Estimates, from a fitted model

For each compound: ML-estimated volume per atom [Å³]; ML-estimated enthalpy of formation ΔH_f [eV/atom]; ML-estimated polycrystalline shear modulus [GPa]; ML-estimated polycrystalline bulk modulus [GPa]
In₂Hg₄Te₂S₅ is 27 -0.37 14.8 36
orthorhombic LiBC₄S₈ (Pnma) is 20 -0.13 7.0 13
FePd₃F₉ is 13.1 -1.86 25.4 74
Eu₀.₉₈LiSr₀.₀₂As is 23 -1.20 33.3 42
H₄Rh₆CClF is 10.9 -0.30 42.5 120
Sr₃CuRuO₆ is 13.6 -2.25 53 120
BaMo2N2O12 is 14.1 -1.47 17.7 33
PrH₅S₂O₈ is 11.1 -1.65 16.0 35
Rh₂S is 14.4 -0.32 66 190
orthorhombic Ba₃CO₅ (Pnma) is 16.9 -2.78 26.8 66
Y2Co3Sb9 is 22 -0.44 51 90
SmWIO₄ is 18.4 -2.59 27.3 61
Na₅Nb₃O₃Cl₁₄ is 24 -1.95 9.8 17
InSeS is 25 -0.55 18.4 37
TbAgSn is 24 -0.61 43.3 72
triclinic H₉Pb₅I₅BrN₅O (P1̄) is 21 -0.40 9.4 20
Te₃SO₈ is 14.3 -1.20 21.9 47
Cs₅ZrP₃S₁₂ is 30 -1.20 8.5 15
SrTa2Y0.4Bi1.6O9 is 13.6 -2.72 63 90
BaLaCs₀.₁Ag₀.₉Te₃ is 35 -1.50 17.2 33
Pr₅P₃ is 26 -1.33 32.8 70
ScCrHg₂S₃O₅ is 17.4 -1.56 24.6 54
CaTm₂O₄ is 13.5 -3.75 70 120
Sr₃Ga₂Br₂O₅ is 17.7 -2.69 37.1 72